# Properties predicted by machine learning for materials that may not exist (not simulated directly)

Task: estimate the ML-r²SCAN+D3 result for amorphous Sb0.13Te0.2Se0.67 (remark: a learned potential made the glass).
Answer: predicted bandgap without tail states 1.04 eV

Q: What does ML-HSE give for amorphous Si15Sb8Se77 (remark: a learned potential made the glass)?
A: The predicted bandgap without tail states is 2.22 eV.

Q: What does ML-r²SCAN+D3 give for amorphous Ge10Sb15Te75 (remark: a learned potential made the glass)?
A: The predicted bandgap without tail states is 0.89 eV.

Q: What does ML-HSE give for amorphous Mg37Se35Al28 oxide (remark: a learned potential made the glass)?
A: The predicted energy gap including band tails is 4.72 eV.

Task: estimate the ML-HSE result for amorphous Si0.04As0.2Sb0.08Te0.1Se0.58 (remark: a learned potential made the glass).
Answer: predicted bandgap without tail states 1.96 eV

Q: What does ML-r²SCAN give for amorphous Te52Y32Ta16 oxynitride with 21% N (remark: a learned potential made the glass)?
A: The predicted energy gap including band tails is 2.41 eV.

Task: estimate the ML-r²SCAN result for amorphous As77La23 oxynitride with 17% N (remark: a learned potential made the glass).
Answer: predicted energy gap including band tails 2.85 eV

Task: estimate the ML-r²SCAN result for amorphous Si0.9Sc0.1O1.95 (remark: a learned potential made the glass).
Answer: predicted energy gap including band tails 4.82 eV

Task: estimate the ML-r²SCAN result for amorphous Al0.52Ge0.26Sc0.22O1.63 (remark: a learned potential made the glass).
Answer: predicted energy gap including band tails 3.95 eV

Q: What does ML-r²SCAN give for amorphous Se oxynitride with 35% N (remark: a learned potential made the glass)?
A: The predicted energy gap including band tails is 2.20 eV.

Task: estimate the ML-HSE result for amorphous Ge0.1Te0.14S0.76 (remark: a learned potential made the glass).
Answer: predicted bandgap without tail states 2.43 eV

Task: estimate the ML-HSE result for amorphous Si0.16Sb0.06Te0.78 (remark: a learned potential made the glass).
Answer: predicted bandgap without tail states 1.41 eV